intermetallic Ni$_{3}$CuAl$_{4}$(110) surface in Im$\bar{3}$m
functional: an ML model of the study of adsorption in HSE06+D4 (starting from r2SCAN's structures)
energy of adsorption of CH$_{3}$ from the D4-corrected HSE06 hybrid functional: 0.69 eV

TlInS$_{2}$ (thallium indium disulfide) in R$\bar{3}$m
functional: ML-hybrid DFT (HSE06)
ε$_{∞}$: 8.3

amorphous Ge21As9Y70
functional: ML-r2SCAN+rVV10
remark: a learned potential made the glass
volumetric mass density: 4.91 g/cc

Ga$_{2}$Si$_{2}$O$_{7}$ in P$\bar{3}$m1, point defect Ca$_{Ga}$
functional: ML-r2SCAN with HSE06 band edges
remark: further charges may be stable
(0/−) CTL above the VBM: 1.64 eV

Ba2Ca2Sb2O in P63/mmc
functional: ML-r2SCAN+rVV10
bulk modulus K: 44.6 GPa

Si$_{2}$Au$_{7}$Pb$_{12}$ in P6/mmm
functional: ML-DFT (r2SCAN)
shear elastic modulus: 12.7 GPa

zirconium titanium oxide ZrTi$_{2}$O$_{6}$ in Pnnm, temperature: 300
functional: ML-DFT (r2SCAN)
isotopically pure average lattice thermal conductivity at 300 K (r2SCAN, BTE): 3.4 W m⁻¹ K⁻¹

amorphous Mg$_{0.63}$La$_{0.29}$Sc$_{0.08}$O$_{1.185}$
functional: ML-r2SCAN+rVV10
remark: a learned potential made the glass
Young modulus: 102 GPa

Y$_{3}$CuGeAu$_{7}$ in C2/m
functional: ML-DFT (r2SCAN)
bulk modulus K: 108 GPa

intermetallic Cs$_{2}$Au$_{2}$Sn in Fdd2, point defect Au$_{Cs}$, at the allowed chemical potentials that minimize its formation energy
functional: ML-r2SCAN with HSE06 band edges
remark: further charges may be stable
energy of defect formation with the Fermi level at the gap centre: 0.95 eV

SrSc$_{2}$Se$_{4}$O$_{12}$ in P$\bar{1}$, point defect N$_{O}$
functional: ML-r2SCAN with HSE06 band edges
remark: further charges may be stable
(0/−) CTL above the VBM: 1.96 eV

calcium lutetium silicide CaLuSi$_{2}$ in Pmmn, (010)-oriented surface
functional: ML-DFT (r2SCAN)
work function: 2.03 eV

Ir(111)/SnO(001) (litharge type) interface
functional: ML-r2SCAN+rVV10 with HSE06 band edges
electron Schottky barrier: -0.08 eV

Ni$_{2}$Pb$_{3}$O$_{4}$Cl$_{2}$ in I4/mmm
functional: ML-r2SCAN+U
shear elastic modulus: 28.0 GPa

β-Ag$_{2}$MoO$_{4}$(110)/hexagonal Mg$_{3}$BN$_{3}$(10$\bar{1}$0) heterojunction
functional: ML-r2SCAN+rVV10 with HSE06 band edges
hole barrier from the film into the substrate: -1.15 eV

β-AlIn$_{x}$Ga$_{1-x}$O$_{3}$ (x = 0.5)–β-Al$_{1.25}$In$_{0.25}$Ga$_{0.5}$O$_{3}$ heterointerface, coherently strained to (010)-oriented β-Al$_{0.5}$In$_{0.25}$Ga$_{1.25}$O$_{3}$
functional: an ML model of a dielectric-dependent hybrid with spin–orbit coupling
remark: this method failed a lab check
electron barrier from the first layer into the second layer: 0.70 eV

PdHg in P63/mmc
functional: ML-r2SCAN, quasi-harmonic to first order
mean linear thermal expansion coefficient at 300 K from r2SCAN: 19.7 ppm/K

Rh(111)/single-layer MoS$_{2}$ junction
functional: ML-r2SCAN+rVV10 with HSE06 band edges
remark: this method failed a lab check
electron Schottky barrier: 0.86 eV

AlLu/amorphous HfO$_{2}$ interface
functional: ML-DFT (r2SCAN)
remark: a learned potential made the glass; this method failed a lab check
effective work function (EWF): 3.35 eV

BaSr3Pd in I4mm
functional: ML-r2SCAN+rVV10
bulk modulus K: 15.6 GPa

P42/ncm AuBr(001) on R-3m RbPrSe2(10-11)
functional: ML-r2SCAN+rVV10 with HSE06 band edges
remark: 4f levels left out
hole barrier from the film into the substrate: -0.50 eV

α-MoB(001) grown on monoclinic ZrSe$_{3}$(001)
functional: ML-r2SCAN+rVV10
remark: this method failed a lab check
work of separation per unit area: 1.01 J/m2

Co$_{2}$P$_{3}$O$_{10}$ in Pm, O/P site exchange, charge: 0
functional: ML-DFT (r2SCAN)
formation energy of a close antisite pair: 8.81 eV

intermetallic Zr$_{2}$TaZn$_{6}$ in P6/mmm
functional: ML-DFT (r2SCAN)
bulk modulus K: 129 GPa

SnCdAsP in I2$_{1}$2$_{1}$2$_{1}$, point defect Ge$_{As}$
functional: ML-DD-RSH-CAM
remark: further charges may be stable
(0/−) CTL above the VBM: 0.26 eV

amorphous Ge$_{0.9}$Lu$_{0.1}$O$_{1.95}$/GaN gate stack
functional: ML-r2SCAN with hybrid band edges
remark: a learned potential made the glass; this method failed a lab check
electron barrier from the semiconductor into the insulator: 0.97 eV

amorphous SiO$_{2}$/HfO$_{2}$ interface modified by an oxide layer of 75 at.% In and 25 at.% Sn on a cation basis
functional: ML-DFT (r2SCAN)
remark: a learned potential made the glass; this method failed a lab check; the HfO2 is largely crystalline
V$_{th}$ shift: -0.126 V

cubic ScNiBi(110) grown on cubic CdTe(110)
functional: ML-r2SCAN+rVV10
remark: this method failed a lab check
work of separation per unit area: 1.50 J/m2

Rb$_{8}$SiOs$_{2}$O$_{10}$ in P$\bar{1}$
functional: ML-DFT (r2SCAN)
electron effective mass m*: 19.3 mₑ

Nd3Te6AsSe5 in Immm
functional: ML-r2SCAN+rVV10
heat of formation: -1.04 eV per atom

YSiBO$_{5}$ in P3$_{1}$, B/Si site exchange, charge: 0
functional: ML-DFT (r2SCAN)
formation energy of a close antisite pair: 1.35 eV

Cmcm NiB(010) on R-3m ScAlCO(01-12)
functional: ML-r2SCAN+rVV10 with HSE06 band edges
remark: this method failed a lab check
electron Schottky barrier: 0.86 eV